- InRhCoZr in F-43m, cubic: ML-r2SCAN meta-GGA longitudinal sound velocity 5.25 km/s